Neural-network predictions (not first-principles results).

Calculations on amorphous Si0.94Mg0.06O1.052N0.592 with ML-DFT (r2SCAN) (remark: a learned potential made the glass) yield an energy of formation (E_form) of -2.14 eV atom⁻¹.

Calculations on amorphous Al0.63Si0.37O1.064N0.414 with ML-DFT (r2SCAN) (remark: a learned potential made the glass) yield an energy of formation (E_form) of -2.45 eV atom⁻¹.